Estimates for ideal, clean interfaces

With ML-r2SCAN+rVV10, we obtain for cubic ZrRu (110) deposited on tetragonal Mo2N (001) an interfacial work of separation of 3.79 J m⁻².
Calculations on hexagonal Hf (10-11) deposited on CrB-type TaB (010) with ML-r2SCAN+rVV10 yield an interfacial work of separation of 5.14 J m⁻².
With ML-r2SCAN+rVV10, we obtain for cubic CdF2 (111) deposited on rhombohedral RbDyS2 (11-20) an interfacial work of separation of 1.05 J m⁻².
Calculations on tetragonal Ca4As2O (001) deposited on monoclinic ZnV2O6 (001) with ML-r2SCAN+rVV10 yield an interfacial work of separation of 1.39 J m⁻².